Estimates, from a fitted model

# ML-estimated static permittivity; ML-estimated hardness [GPa]
BaHf₀.₂₁Ti₀.₇₉O₃: 138 8.0
CrO4Cl: 5.7 1.74
Nd2Pd2O7: 14.8 10.6
RhTmBa₃O₆: 15.3 6.9
Ca₂SrBaSb₂O: 20.4 2.93
MnSiSnO₅: 10.3 6.7
Ta₇Ca₁₂BaNO₂₉: 21.3 7.1
Tl₆MnTe₄: 31.4 0.84
NaGeH₆BrN₂O₂: 5.3 1.13
La₁.₆Y₀.₄O₃: 18.2 6.4
HfS₂O₈ [Pnma, orthorhombic]: 12.6 4.82
Si₂Bi₄Se₃O₇: 70 2.92
LaSbO₄ (lanthanum orthoantimonate) [C2/c, monoclinic]: 14.9 5.5
SnCdK₂: 15.3 0.82
Mg3Ta2O8: 11.2 9.1
ZrTaNdO₆: 31.9 7.7
Fe₂KO₃: 13.1 4.17
Ga₁.₈₉Fe₀.₁₁O₃: 12.4 11.9
MgLaPO: 20.2 6.5
W₂LuRbO₈: 11.9 4.74
CuAlFeO₄: 13.4 10.6
IrLaO₃: 16.0 10.1
Ho₄Se₃N₂: 15.8 5.4
NiMnSb₂O₆ [P2₁/c, monoclinic]: 14.9 7.8